Pt₂Sn₂TaY (I-42d, tetragonal)
functional: ML-r2SCAN meta-GGA
remark: without LO-TO splitting
maximum zone-center phonon frequency (no LO-TO splitting): 208 cm^-1

GaKMn₄Se₂ (P4/mmm, tetragonal)
functional: ML-r2SCAN meta-GGA
bulk modulus: 30 GPa